Values estimated by a neural network for possibly hypothetical materials.

When Hf15.2Ta11.3Al5.8O67.6 glass is calculated with ML-r2SCAN+rVV10 (remark: a learned potential made the glass), the E is 127 GPa.
We ran ML-DFT (r2SCAN) on the (001) surface of Ta13Zr2 (P42/mnm) and found that its work function Φ is 3.81 eV.
We ran ML-DFT (r2SCAN) on KSr2P5O15 (Pc, monoclinic) and found that its mh* is 23.2 m_0.
We ran ML-r2SCAN with HSE06 band edges on an O-on-Zn antisite in zinc(II) oxide (ZnO) (R3m, rhombohedral) (remark: further charges may be stable) and found that its (+/0) level relative to the valence band maximum is 0.99 eV.
We ran ML-DFT (r2SCAN) on LaCu5 (P6/mmm, hexagonal) and found that its formation enthalpy is -0.14 eV/atom.
We ran ML-r2SCAN+rVV10 on the (001) surface of LiGeVO5 (Pnma) and found that its E_surf is 0.71 J m-2.
We ran ML-HSE06 + spin-orbit coupling on the MgS/Al0.9375Ga0.0625P0.625Sb0.375 interface, coherently strained to (001)-oriented GaAs (remark: this method failed a lab check) and found that its conduction band offset of the second layer with respect to the first layer is -0.37 eV.
We ran ML-DFT (r2SCAN) on the (102) facet of ThBe4Ge3N7 (P2_1/c, monoclinic) and found that its ionisation energy is 4.27 eV.
We ran ML-r2SCAN+rVV10 on C11H16N2O6Zn (Cm, monoclinic) and found that its mh* is 6.9 m_0.
We ran ML-hybrid DFT (HSE06) on Li3AsO4·3H2O (R3, rhombohedral) and found that its clamped-ion dielectric permittivity ε(∞) is 2.30.
We ran ML-r2SCAN+rVV10 on Sn3Te2I2 (C2/m, monoclinic) and found that its mh* is 0.204 m_0.
When AcInSnBiPd7 (P3m1, trigonal) is calculated with ML-DFT (r2SCAN), the modulus of rigidity (G) is 29.9 GPa.
We ran ML-DFT (r2SCAN) on Sr2ZnAgIn4 (Amm2, orthorhombic) and found that its ħω_p is 3.81 eV.
When the In0.8125Al0.125Ga0.0625As/AlxGa1−xSb (x = 0.5625) interface, coherently strained to (001)-oriented GaSb is calculated with ML-HSE06 + spin-orbit coupling (remark: this method failed a lab check), the valence band offset of the first layer with respect to the second layer is -0.37 eV.
We ran ML-r2SCAN with HSE06's shift on Si28.8Ca6.8O64.4 glass (remark: a learned potential made the glass; this method failed a lab check) and found that its estimated Tauc bandgap Eg is 6.87 eV.
We ran ML-DFT (r2SCAN) on an InSi/amorphous Al2O3 gate stack (remark: a learned potential made the glass) and found that its work of separation with slabs frozen at the interface geometry is 0.79 J m-2.
When LiB3O5(100) with a cubic ZnS(110) overlayer, lattice match 2 is calculated with ML-r2SCAN+rVV10 with HSE06 band edges, the valence band offset of the film with respect to the substrate is 3.25 eV.
We ran ML-r2SCAN+rVV10 with HSE06 band edges on the Pt2Si(112)/Y2Si2O7(110) interface (remark: this method failed a lab check) and found that its n-type Schottky barrier height is 2.91 eV.
We ran ML-r2SCAN, quasi-harmonic to first order on Ca2Cu5Sc3 (P4mm, tetragonal) and found that its direction-averaged linear expansion coefficient αL(300 K) computed with the r2SCAN functional is 15.2 ppm/°C.
When Ca6Y3Zn3Si4 (P4/mmm, tetragonal) is calculated with ML-DFT (r2SCAN), the modulus of rigidity (G) is 36.8 GPa.
When the (10-10) facet of Hf2Be17 (P6_3/mmc, hexagonal) is calculated with ML-r2SCAN+rVV10, the work function Φ is 4.41 eV.
When the InAs1−xPx (x = 0.875)/In0.6875Ga0.3125As0.75Sb0.25 interface, coherently strained to (001)-oriented InAs is calculated with ML-HSE06 + spin-orbit coupling (remark: this method failed a lab check), the conduction band offset of the second layer with respect to the first layer is -0.30 eV.
We ran ML-r2SCAN+rVV10 with HSE06 band edges on I4/mmm Na2HgO2(001) on Pnnm InS(100) and found that its valence band offset of the film with respect to the substrate is 1.55 eV.
We ran ML-r2SCAN with HSE06 band edges on an O self-interstitial in BaTm2Hf2O8 (C2/c, monoclinic) (remark: further charges may be stable; 4f levels left out) and found that its (0/-) level relative to the valence band maximum is 2.37 eV.
When the (21-31) facet of BaPt3Cu2 (P6/mmm, hexagonal) is calculated with ML-DFT (r2SCAN), the E_surf is 1.46 J m-2.
When the (001) surface of Sr6Sn3S7O7 (I4/mmm) is calculated with ML-r2SCAN+rVV10, the E_surf is 0.42 J m-2.
We ran ML-r2SCAN+rVV10 with HSE06 band edges on InP(110) with a CoAsS(100) overlayer, lattice match 2 and found that its valence band offset of the film with respect to the substrate is -0.17 eV.
When Ti4RuS8 (C2/m, monoclinic) is calculated with ML-DFT (r2SCAN), the modulus of rigidity (G) is 58 GPa.
When ZrIr3 on diamond(111) is calculated with ML-DFT (r2SCAN), the energy per unit interface area is 3.54 J m-2.
We ran ML-DFT (r2SCAN) on Pd3P on an O-terminated diamond(111) substrate and found that its energy per unit interface area is -1.92 J m-2.
We ran ML-r2SCAN+rVV10 on the 1L-SnS2/TaN(100) interface and found that its unrelaxed interfacial cleavage energy is 4.62 J m-2.
We ran ML-r2SCAN+D3 on silicon-antimony-tellurium-selenium glass (10 at.% Si, 17 at.% Sb, 15 at.% Te and 58 at.% Se) (remark: a learned potential made the glass) and found that its formation energy is -0.17 eV/atom.